Task: estimate the ML-r2SCAN with HSE06's shift result for amorphous Si42Zr27Al27Fe4 oxide (remark: a learned potential made the glass; this method failed a lab check).
Answer: estimated Tauc optical gap 5.42 eV

Task: estimate the ML-r2SCAN on a learned potential's paths result for diffusion of interstitial zinc in orthorhombic InZn$_{2}$TiZr [#38] (path: the easiest).
Answer: migration barrier 0.20 eV

Q: What does ML-r2SCAN give for the ZrVSi/BP(110) interface?
A: The interface energy E$_{int}$ is 0.99 J m-2.

Q: What does ML-r2SCAN+U give for orthorhombic RuCr$_{2}$Sr$_{4}$K$_{3}$O$_{12}$ [#65] (remark: without LO-TO splitting)?
A: The maximum zone-center phonon frequency (no LO-TO splitting) is 768 cm^-1.